Rough figures, taken from calculations and perturbed at random

formula, symmetry, case, theory, result
m-HfO2, -, Ba on Hf's site next to Nb on Hf's site, approximate HSE06, thermodynamic -1/-2 level above the valence band 3.81 eV
quartz (SiO2), P3221, Zr on Si's site next to Zr on Si's site, approximate HSE06, position of the +1/0 level above the VBM 0.7 eV
monoclinic ZrO2, -, complex of Y in place of one Zr atom and a H_i interstitial, approximate HSE06, transition level above valence band (+1/0) 0.23 eV
wurtzite GaN, -, nearest-neighbour configuration of In occupying one Ga site and the Mn-on-Ga substitution, approximate HSE06, thermodynamic charge transition level (0/-1) from the valence band 1.77 eV